ML estimates for real and hypothetical materials (not calculations)

With ML-r2SCAN+U+rVV10, we obtain for Cl20Fe5Fr2LiRb2 (space group Pc) a predicted energy gap of 2.3 eV.

Calculations on ScAs3S6 (space group R-3m) with ML-r2SCAN+rVV10 yield a predicted energy gap of 1.0 eV.